* GeSe2 [P21/c], Ge self-interstitial: ML-hybrid DFT (HSE06) (remark: further charges may be stable) transition level above valence band (0/-1) 1.96 eV